Surrogate-model predictions

Formula; Theory; Remark; Work of separation [J/m^2]
cubic ZrO2 (111)/Li2S (111); estimated r²SCAN+rVV10; -; 0.52
Ga2Te5 (100)/YCuS2 (001); estimated r²SCAN+rVV10; -; 0.27
BaMoO3 (111)/Nb3Si2 (100); estimated r²SCAN+rVV10; -; 3.31
CoSi2 (111)/LaSb (100); estimated r²SCAN+rVV10; -; 1.65
BaAg2 (121)/Cu (111); estimated r²SCAN+rVV10; -; 1.94
TlAgTe (001)/GaAsO4 (0001); estimated r²SCAN+rVV10; -; 0.97
Ru (10-10)/NaMgF3 (010); estimated r²SCAN+rVV10; this method failed a lab check: work of separation; 0.71
LiGa (110)/RbErO2 (10-14); estimated r²SCAN+rVV10; this method failed a lab check: work of separation; 0.8